Estimated by a model fitted to DFT

Crystal, Theory, Remark, Work of separation W_sep [J/m²]
Li-terminated LiAlO2(101) with a Nb(110) overlayer, ML-predicted r2SCAN+rVV10, this method failed a lab check: a work of adhesion's change between two substrates, 0.98
SiTe2(0001) [P-3m1]/YF3(101) [Pnma] interface, ML-predicted r2SCAN+rVV10, this method failed a lab check: work of separation, 0.24
Ni(100) [Fm-3m]/Ca4Al6O13(100) [I-43m] interface, ML-predicted r2SCAN+rVV10, this method failed a lab check: work of separation, 0.86
tetragonal zirconia-type HfO2(001) with a Sc(0001) overlayer, ML-predicted r2SCAN+rVV10, this method failed a lab check: a work of adhesion's change between two substrates, 2.47
Ag(001) on La2SiO5(100) (X1 oxyorthosilicate structure), ML-predicted r2SCAN+rVV10, this method failed a lab check: a work of adhesion's change between two substrates, 0.76
Tm(0001) [P6_3/mmc]/CdTe(111)B [F-43m] interface, ML-predicted r2SCAN+rVV10, this method failed a lab check: work of separation, 2.1
Zr3Ge(100) [P4_2/n]/NbGa3(001) [I4/mmm] interface, ML-predicted r2SCAN+rVV10, -, 3.25
Pt(100) [Fm-3m]/LiI(100) [Fm-3m] interface, ML-predicted r2SCAN+rVV10, this method failed a lab check: work of separation, 1.11